{"compound": "Be5Tl4B6S20", "space_group": "Pc", "method": "ML-r2SCAN meta-GGA", "hole effective mass m_p* [mₑ]": 2.09}
{"compound": "W(110)/CrB-structured YSi(010) interface", "method": "ML-r2SCAN+rVV10", "remark": "this method failed a lab check", "reversible work per unit area to separate the interface into two free surfaces [J/m²]": 2.89}
{"compound": "Ti2AlC on AlP(110)", "method": "ML-r2SCAN meta-GGA", "interfacial energy γ [J/m²]": 0.21}
{"compound": "Ge21Si18Se26S35 glass (at.%)", "method": "ML-r2SCAN with HSE06's shift", "remark": "a learned potential made the glass; this method failed a lab check", "predicted Tauc bandgap E_g [eV]": 1.96}
{"compound": "GaS monolayer contacted by ZrSiTe", "method": "ML-r2SCAN+rVV10 with HSE06 band edges", "remark": "this method failed a lab check", "electron barrier height [eV]": 1.33}
{"compound": "Na3PO3Se", "space_group": "R3c", "system": "P migration by the vacancy mechanism, charge: 2, path: the easiest", "method": "ML-r2SCAN on a learned potential's paths", "barrier height for migration [eV]": 1.54}
{"compound": "amorphous Si93Sr4B3 oxide", "method": "ML-r2SCAN+rVV10", "remark": "a learned potential made the glass", "density [g/cc]": 2.31}
{"compound": "Zn15PtO16", "space_group": "Cm", "method": "ML-DFT (PBEsol)", "bulk modulus B_0 [GPa]": 141}